Surrogate-model predictions

| crystal | theory | remark | work of separation [J/m²] |
|---|---|---|---|
| I41md TaP(103) on Fm-3m NbN(100) | ML-predicted r2SCAN+rVV10 | - | 1.94 |
| rhombohedral NiTiO3(0001)/cubic SnTe(111) | ML-predicted r2SCAN+rVV10 | - | 0.97 |
| orthorhombic TiSi(210)/tetragonal TaP(001) | ML-predicted r2SCAN+rVV10 | - | 3.97 |
| cubic ScSb(100)/cubic Ni3Ge(111) | ML-predicted r2SCAN+rVV10 | - | 2.22 |
| cubic PdCu3(110)/MAX-phase Ti2GaN(10-10) | ML-predicted r2SCAN+rVV10 | - | 2.09 |
| hexagonal WC(10-10)/trigonal Ti2O(01-11) | ML-predicted r2SCAN+rVV10 | - | 5.17 |
| polar orthorhombic hafnia-type HfO2(110) covered by Li(110) | ML-predicted r2SCAN+rVV10 | this method failed a lab check: a work of adhesion's change between two substrates | 1.61 |
| ZrSi2-type HfGe2(010)/tetragonal MnAl(201) | ML-predicted r2SCAN+rVV10 | - | 2.84 |
| NaCl-type ThGe(100)/cubic TaN(100) | ML-predicted r2SCAN+rVV10 | - | 2.04 |
| cubic Fe(110)/hexagonal NbN(10-11) | ML-predicted r2SCAN+rVV10 | - | 3.99 |
| cubic ZrRh3(110)/cubic V3Sn(110) | ML-predicted r2SCAN+rVV10 | - | 6.25 |
| hexagonal Ta2GaC(0001)/hexagonal Hf5Ge3(10-11) | ML-predicted r2SCAN+rVV10 | - | 3.86 |
| Fm-3m TaC(100) on Fm-3m Fe3Si(100) | ML-predicted r2SCAN+rVV10 | - | 3.63 |
| orthorhombic YGe(111)/orthorhombic NiSi(001) | ML-predicted r2SCAN+rVV10 | - | 2.31 |
| P4/nmm LaCuOS(001) on F-43m ZnS(110) | ML-predicted r2SCAN+rVV10 | - | 0.81 |
| Al(111) on BeAl2O4(100) (olivine structure) | ML-predicted r2SCAN+rVV10 | this method failed a lab check: a work of adhesion's change between two substrates | 1.43 |
| Pm-3m ZrRu(100) on P6/mmm LaZn5(0001) | ML-predicted r2SCAN+rVV10 | - | 3.76 |
| rhombohedral Sr2NI(10-14)/rhombohedral RbLaSe2(0001) | ML-predicted r2SCAN+rVV10 | - | 0.22 |
| 2H-AgAlO2(10-10)/tetragonal ZnGeAs2(101) | ML-predicted r2SCAN+rVV10 | - | 0.63 |
| Fm-3m DyH2(111) on I41/amd ScPO4(110) | ML-predicted r2SCAN+rVV10 | this method failed a lab check: work of separation | 1.16 |
| orthorhombic Pd2B(110)/trigonal Ta2C(0001) | ML-predicted r2SCAN+rVV10 | - | 3.98 |
| P63/mmc V2AlC(0001) on P63/mmc NbSe2(0001) | ML-predicted r2SCAN+rVV10 | - | 2.79 |
| Cmcm ZrSi2(001) on P21/c MoO2(10-1) | ML-predicted r2SCAN+rVV10 | - | 1.99 |
| Im-3m Fe(110) on P-62m CaAgP(10-10) | ML-predicted r2SCAN+rVV10 | this method failed a lab check: work of separation | 2.83 |